A fitted model's guesses for possibly hypothetical materials (not calculations):

Task: estimate the ML-r²SCAN+rVV10 and r²SCAN result for cubic BaSe [Fm3̄m].
Answer: hole Fröhlich coupling constant 2.69

Task: estimate the ML-r²SCAN+rVV10 and r²SCAN result for monoclinic AgPS₃ [C2/m].
Answer: hole Fröhlich coupling constant 1.43

Task: estimate the ML-r²SCAN result for monoclinic Li₂CO₃ [C2/c].
Answer: hole Fröhlich coupling constant 8.0

Q: What does ML-r²SCAN give for orthorhombic Ca₃Ga₇CuSe₂O₁₂ [Pmma]?
A: The hole Fröhlich coupling constant is 7.4.

Q: What does ML-r²SCAN give for orthorhombic Sr₂ZrTiTe₂O₁₂ [I222]?
A: The hole Fröhlich coupling constant is 7.1.

Task: estimate the ML-r²SCAN result for tetragonal BaSrNb₂V₂O₁₂ [P4₂/mmc].
Answer: hole Fröhlich coupling constant 4.8

Q: What does ML-r²SCAN+rVV10 and r²SCAN give for orthorhombic Sr₂BiAlSe₅ [Cmc2₁]?
A: The hole Fröhlich coupling constant is 2.29.

Q: What does ML-r²SCAN give for cubic RbMgF₃ [Pm3̄m]?
A: The hole Fröhlich coupling constant is 10.1.

Q: What does ML-r²SCAN give for rhombohedral ScO₂ [R3m]?
A: The hole Fröhlich coupling constant is 3.16.

Q: What does ML-r²SCAN+rVV10 and r²SCAN give for orthorhombic VSnN₃ [Pnma]?
A: The hole Fröhlich coupling constant is 0.98.

Q: What does ML-r²SCAN give for monoclinic KHSO₄ [P2₁/c]?
A: The hole Fröhlich coupling constant is 20.2.

Q: What does ML-r²SCAN give for Ca2Al2SiO7 [P21]?
A: The hole Fröhlich coupling constant is 9.6.